Rough figures, taken from calculations and perturbed at random

approximate HSE06 predicts that a complex of S substituting for O and a Zr atom occupying a Si site in alpha-quartz SiO2 (space group P3221) has a stabilization energy of the pair in S_O(0) + Zr_Si(0) → S_O–Zr_Si(0) of 0.37 eV.
approximate HSE06 predicts that the Al_Zn-N_O complex in crystalline InGaZnO4, with Ga and Zn ordered in rows (remark: Al_Zn–N_O(+5) has rearranged away from the named sites; Al_Zn–N_O(+5) may not be converged; the host may rearrange around Al_Zn–N_O(+5)) has a location of ε(+5/+1) above the valence band edge of 0.54 eV.
approximate HSE06 predicts that a hydrogen atom at an interstitial site beside a hydrogen atom at an interstitial site in 3C-SiC has a stabilization energy of the pair in H_i(+1) + H_i(+1) → H_i–H_i(+2) of -0.72 eV.
approximate HSE06 gives a single Mg atom replacing Hf in the first coordination shell of one C atom in place of a host O atom in ferroelectric orthorhombic HfO2 (remark: C_O–Mg_Hf(-2) has rearranged away from the named sites; the host may rearrange around C_O–Mg_Hf(-2)) a ε(-1/-2) referenced to the valence band edge of 4.08 eV.
approximate HSE06 gives the Ge_Al-Sc_Al complex in wurtzite AlN a Fermi-level-dependent binding energy at mid-gap of 0.23 eV.
approximate HSE06 predicts that C on the O site paired with Zr substituting for In in c-In2O3 (remark: the host may rearrange around C_O–Zr_In(+5); C_O–Zr_In(+5) may not be converged; C_O–Zr_In(+2) has rearranged away from the named sites) has a charge transition level (+5/+2) below the conduction band minimum of 0.73 eV.
approximate HSE06 gives the first-neighbour pair formed by As substituting for Ga and the C-on-As substitution in zinc-blende GaAs (space group F-43m) a binding energy (positive if they attract) (As_Ga(+1) + C_As(-1) → As_Ga–C_As(0)) of 0.09 eV.
approximate r2SCAN predicts that the Hf interstitial carrying total charge 0 in bulk 2H-MoS2 (remark: In r2SCAN a form with the displaced host atom further from the guest, or the host further rearranged, lies up to 0.3 eV below the lowest compact form; If the spin changes on the way, to 2 unpaired electrons, the barrier in r2SCAN could be as low as 1.14 eV) has an energy barrier for diffusion (excluding formation) (within the (0 0 1) plane) of 1.72 eV.
approximate HSE06 gives a vacant Si site beside P replacing a Si atom in zircon (ZrSiO4) (remark: the host may rearrange around P_Si–v_Si(+2); P_Si–v_Si(+1) can rearrange into a lower defect; the host may rearrange around P_Si–v_Si(+1); P_Si–v_Si can rearrange into a lower defect; a lower state of P_Si–v_Si(+2) may be missing) a +2/+1 thermodynamic level (from VBM) of 1.01 eV.
approximate HSE06 gives an extra O atom between lattice sites directly beside Si occupying one Zr site in monoclinic ZrO2 a +1/0 level, VBM-referenced of 1.46 eV.
approximate HSE06 gives Y on Hf's site next to Y on Hf's site in zircon-type HfSiO4 a binding energy (positive if they attract) (between neutral defects) of 0.37 eV.
approximate HSE06 predicts that Si on C's site next to a vacancy of C in diamond has a E(-1/-2) − E_VBM of 2.35 eV.
approximate r2SCAN predicts that the +2 state of interstitially diffusing Mo in cuprite Cu2O (remark: The search reached its limit of time before it had tried every likely hop, so a lower path is likelier than usual) has a migration barrier (in all three dimensions) of 2.05 eV.
approximate HSE06 predicts that manganese migration by the interstitial mechanism in ZnSe (space group F-43m) (zinc-blende, charge +1, unpaired electrons: 4) has a hopping barrier for long-range diffusion (in all three dimensions) of 0.59 eV.
approximate HSE06 predicts that a nearest-neighbor pair of a H atom at an interstitial site and a H interstitial in CaF2 (space group Fm-3m) has a E(+2/0) − E_VBM of 3.54 eV.
approximate r2SCAN gives C interstitial, q = -2 in hexagonal La2O3 a hopping barrier for long-range diffusion (within the (0 0 1) plane) of 2.24 eV.
approximate HSE06 predicts that interstitial O in the first coordination shell of substitutional N on the Si site in diamond cubic Si (space group Fd-3m) has a binding energy at E_F = the valence band's top of 1.01 eV.
approximate HSE06 gives the Si_Sb-V_Sb complex in zinc-blende GaSb (remark: Si_Sb–v_Sb(-2) can rearrange into a lower defect; the host may rearrange around Si_Sb–v_Sb(-2); Si_Sb–v_Sb can rearrange into a lower defect) a 0/-2 charge-state transition energy above the VBM of 0.09 eV.
approximate HSE06 gives nitrogen substituting for oxygen paired with zinc in place of one tin atom in rutile SnO2 (remark: N_O–Zn_Sn(+5) may not be converged) a transition level above valence band (+5/+3) of -0.29 eV.
approximate HSE06 predicts that N in interstitial configuration [+3] in LiTaO3 (rhombohedral) has a migration enthalpy (within the (0 0 1) plane) of 0.79 eV.
approximate HSE06 predicts that a Sn_Zn substitution beside Al substituting for Zn in wurtzite ZnO has a binding energy (positive if they attract) (Al_Zn(+1) + Sn_Zn(+1) + e⁻ → Al_Zn–Sn_Zn(+1)) of 0.29 eV.
approximate HSE06 gives substitutional As on the N site in the first coordination shell of C on the Ga sublattice in wurtzite GaN (remark: As_N–C_Ga(+5) may not be converged; As_N–C_Ga can rearrange into a lower defect) a binding energy (positive if they attract) (As_N(+1) + C_Ga(+2) + 2 h⁺ → As_N–C_Ga(+5)) of 2.39 eV.
approximate HSE06 predicts that the H interstitial next to the O monovacancy in θ-Al2O3 (remark: the atom fills the vacancy) has a +3/+1 thermodynamic level (from VBM) of 1.97 eV.
approximate r2SCAN predicts that the F interstitial in the -1 charge state in GeO2 (rutile) has a migration energy (along [0 0 1]) of 0.12 eV.